Surrogate-model predictions

wurtzite GaN (P63mc), defect pair of a Mg-for-Ga substitution and a Sr-for-Ga substitution (Mg_Ga–Sr_Ga)
functional: ML-DFT-HSE06
pair binding energy (energy released on pairing) for p-type limit, E_F = E_v: 0.71 eV

3C-SiC (F-43m), B on Si's site next to Mg on Si's site
functional: ML-predicted DFT-HSE06
pair binding energy (energy released on pairing) for (B_Si–Mg_Si)⁻³ from B_Si⁻¹ + Mg_Si⁻²: -0.88 eV

monoclinic Ga2O3, defect pair of an In-for-Ga substitution and a P-for-Ga substitution (In_Ga–P_Ga)
functional: estimated DFT-HSE06
pair binding energy (energy released on pairing) for (In_Ga–P_Ga)⁰ from In_Ga⁰ + P_Ga⁰: 0.14 eV

alpha-Al2O3 (R-3c), Li on Al's site next to interstitial H
functional: ML-predicted DFT-HSE06
pair binding energy (energy released on pairing) for (Li_Al–H_i)⁰ from Li_Al⁻¹ + H_i⁺¹: 1.39 eV

monoclinic HfO2 (P21/c), Nb on Hf's site next to interstitial Cu
functional: estimated DFT-HSE06
pair binding energy (energy released on pairing) for (Nb_Hf–Cu_i)⁰ from Nb_Hf⁻¹ + Cu_i⁺¹: 0.75 eV

baddeleyite (ZrO2), defect pair of a F interstitial defect and interstitial O (F_i–O_i)
functional: estimated DFT-HSE06
pair binding energy (energy released on pairing) for (F_i–O_i)⁻¹ from F_i⁻¹ + O_i⁰: 0.32 eV

low quartz (SiO2), defect pair of a Cu-for-Si substitution and a F interstitial defect (Cu_Si–F_i)
functional: estimated DFT-HSE06
pair binding energy (energy released on pairing) for neutral defects: 1.63 eV

wurtzite AlN (P63mc), Cl on N's site next to Sn on Al's site
functional: estimated DFT-HSE06
pair binding energy (energy released on pairing) for neutral defects: 2.24 eV